# Predictions of a model fitted to DFT (not simulated directly)

ML-r2SCAN gives LaSbBe (Cmcm) a room-temperature resistivity of 45 μΩ cm.
ML-r2SCAN+rVV10 gives PtTe/SnSe₂ monolayer an unrelaxed W_sep of 0.3 J m-2.
ML-r2SCAN+U+rVV10 predicts that RbTi2Cl6 (C2/m) has a formation enthalpy of -2.0 eV per atom.
ML-r2SCAN gives a neutral missing niobium atom in Pd₁₃Nb₃ (Amm2) (Nb-rich chemical potentials) a ΔE_f of 2.7 eV.
ML-r2SCAN+U+rVV10 gives Na6CrCl8 (I4/mmm) a CBM effective mass of 6 m0.
ML-r2SCAN predicts that La₃P(001) surface (Cmcm) has a surface energy per unit area of 0.8 J m-2.
ML-r2SCAN predicts that CoGaClO6 (P-31c) has a valence-band hole effective mass of 8 m0.
ML-r2SCAN+rVV10 with HSE06 band edges gives a cubic Nb(110) contact on tetragonal CdGeAs₂(101) (remark: this method failed a lab check) an n-type Schottky barrier height of 0.2 eV.
ML-r2SCAN+rVV10 gives Cu₂AgAsTe₄ (I4̄) a formation enthalpy of 0.0 eV per atom.
ML-r2SCAN gives Zn16RhSi15O48 (P1) a valence-band hole effective mass of 21 m0.
ML-HSE06 predicts that Zn4GaAlAs2Se4 (C2) has an optical dielectric constant of 7.0.
ML-r2SCAN+rVV10 gives melt-quenched amorphous As₂₂Ge₁₇Si₃₁Te₃₀ (remark: a learned potential made the glass) a formation energy E_f of 0.1 eV per atom.
ML-r2SCAN+rVV10 gives SmLaO3 (Ibca) (remark: 4f levels left out) an estimated band gap E_g of 4.0 eV.
ML-r2SCAN with HSE06 band edges gives Al vacancy in AlVO4 (P2/c) (in the growth that favours it most) (remark: further charges may be stable) a defect formation energy at mid-gap of 4.0 eV.
ML-r2SCAN+rVV10 predicts that melt-quenched amorphous Al₀.₄₁Ge₀.₄Hf₀.₁₉O₁.₇₉₅ (remark: a learned potential made the glass) has a Young's modulus E of 113 GPa.
ML-HSE06 predicts that NbLaBaO₅ (P3) has an optical dielectric constant of 3.9.
ML-r2SCAN+rVV10 predicts that SnSc₄Na₂K₂Se₇S₃ (P1̄) has an estimated band gap E_g of 1.1 eV.
ML-HSE06 gives Ho₂SrTe₃ (P3̄m1) (remark: 4f levels left out) an estimated band gap E_g of 0.0 eV.
ML-r2SCAN gives a neutral missing iridium atom in Pt₃Ir₇ (Pmm2) (Ir-rich chemical potentials) a ΔE_f of 0.6 eV.
ML-r2SCAN gives IrFeAl₁₀ (P3̄m1) a formation enthalpy of -0.2 eV per atom.
ML-r2SCAN+rVV10 with HSE06 band edges gives monolayer BiOBr on Sc(0001) (remark: this method failed a lab check) an n-type Schottky barrier height of -0.7 eV.
ML-r2SCAN gives Sn₃Ca₃K₆As₆P₂ (P4̄m2) (temperature: 300) an isotropic average of the lattice thermal conductivity tensor at 300 K without isotopic disorder (phonon Boltzmann equation, r2SCAN meta-GGA) of 1.3 W m⁻¹ K⁻¹.
ML-r2SCAN+rVV10 predicts that La₁₂PoSe₁₀S (P2/c) has a free-carrier plasma frequency of 3.5 eV.
an ML model of a calculation of effective masses (r2SCAN on HSE06's structure, without spin-orbit coupling) gives KYGe (Pnma) an average hole effective mass of 1.5 m0.
ML-HSE06+SOC predicts that Zn₀.₂₅Cd₀.₅₆₂₅Mg₀.₁₈₇₅Se/Hg₀.₁₈₇₅Zn₀.₈₁₂₅Se₀.₀₆₂₅Te₀.₉₃₇₅, (001) orientation, at the in-plane lattice constant of MgSe₀.₃₁₂₅Te₀.₆₈₇₅ (remark: this method failed a lab check) has a valence band offset E_v(Zn₀.₂₅Cd₀.₅₆₂₅Mg₀.₁₈₇₅Se) − E_v(Hg₀.₁₈₇₅Zn₀.₈₁₂₅Se₀.₀₆₂₅Te₀.₉₃₇₅) of -0.8 eV.
ML-r2SCAN with HSE06 band edges predicts that substitutional nickel on the indium site in AlInCu₂S₄ (I4̄) (remark: further charges may be stable) has a (0/−) CTL above the VBM of 0.9 eV.
ML-HSE06+SOC predicts that AlSb/Al0.875Ga0.125As0.125Sb0.875 on InAs(001) (remark: this method failed a lab check) has a conduction band offset E_c(Al₀.₈₇₅Ga₀.₁₂₅As₀.₁₂₅Sb₀.₈₇₅) − E_c(AlSb) of 0.0 eV.
ML-r2SCAN+rVV10 gives Hg₂As₃Br(010) surface (C2/c) (from the bulk band edges) a VBM depth below vacuum of 5.5 eV.
ML-PBEsol predicts that Al₂MoTiSi₂(103) surface (F222) has a surface energy per unit area of 2.0 J m-2.
ML-r2SCAN predicts that a neutral missing nitrogen atom in Fe₁₇Nd₂N₃ (R3̄m) (N-rich chemical potentials) has a ΔE_f of 2.0 eV.
ML-r2SCAN+D3 gives amorphous Si8Sb8S84 (remark: a learned potential made the glass) an estimated bandgap energy with band tails omitted of 2.1 eV.
ML-r2SCAN gives InIr(110) surface (Pnnm) a r²SCAN ΔE_ads(S) of -1.3 eV.